Estimates, from a fitted model

# ML-estimated band gap [electron-volts]; ML-estimated atomic volume Ω [Å³]; ML-estimated Debye temperature [K]; ML-estimated melting point [K]; ML-estimated Young's modulus E [GPa]
Tl$_2$Ge$_3$Te$_2$Se$_3$: 0.97 28.3 160 746 31.4
CaTa2N4: 1.52 11.69 490 2170 332
SrBaSbF: 1.37 30.5 210 1493 47.0
SnTl$_2$Ge$_2$Se$_6$ (space group P$\bar{3}$): 1.38 28.4 150 765 28.3
VF$_6$: 3.56 13.69 250 277 22.3
Gd4Ti(TeO)4: 0.19 22.0 230 1756 71
Ca10Ge16Fe0.08B5.92O51: 5.13 11.83 490 1543 118
Cu3Bi6O10F: 1.97 16.04 240 1175 68